Estimates for ideal, clean interfaces

* cubic ScAl3(100)/hexagonal KSnAs(10-10): ML-r2SCAN+rVV10 (remark: this method failed a lab check: work of separation) interfacial work of separation 1.09 J m⁻²
* Pnma SrNbO3(010) on R-3m Bi(0001): ML-r2SCAN+rVV10 interfacial work of separation 0.85 J m⁻²